Estimates for ideal, clean interfaces

Task: estimate the estimated r2SCAN+rVV10 result for an InGaO<sub>3</sub>(10-12)/AgAlTe<sub>2</sub>(101) stack.
Answer: interfacial work of separation 1.17 J m⁻²

Task: estimate the estimated r2SCAN+rVV10 result for Pm-3m KTaO3(110) on F-43m InP(110).
Answer: interfacial work of separation 1.08 J m⁻²